Rough figures, taken from calculations and perturbed at random

approximate HSE06 gives the O interstitial neighboring a substitutional Au atom (O_i–Au_Si) in elemental silicon a binding energy (positive if bound) for Au_Si^0 + O_i^0 -> (Au_Si-O_i)^0 of 0.43 eV.
approximate HSE06 predicts that a Si antisite on the C site neighboring Sc replacing Si (SiC–ScSi) in 4H-carborundum has a binding energy (positive if bound) for neutral defects of 0.47 eV.
approximate HSE06 gives C on O's site next to C on O's site in monoclinic HfO2 (P21/c) (remark: a level of C_O–C_O may be missing) a binding energy (positive if bound) for Fermi energy at the conduction band edge of -1.21 eV.
approximate HSE06 predicts that Si replacing Al neighboring Ga replacing Al (SiAl–GaAl) in theta-aluminum(III) oxide (No. 12) has a binding energy (positive if bound) for Ga_Al^0 + Si_Al^- -> (Ga_Al-Si_Al)^- of 0.63 eV.
approximate HSE06 predicts that the H interstitial neighboring B replacing Si (H_i–B_Si) in β-trisilicon tetranitride (No. 176) has a binding energy (positive if bound) for Fermi energy at mid-gap of 1.06 eV.
approximate HSE06 predicts that the F interstitial neighboring a vacancy on the Ga sublattice (F_i–V_Ga) in gallium mononitride (remark: v_Ga–F_i(0) can rearrange into a lower defect; v_Ga–F_i can rearrange into a lower defect; F_i can rearrange into a lower defect) has a binding energy (positive if bound) for V_Ga^+ + F_i^- -> (V_Ga-F_i)^0 of 3.12 eV.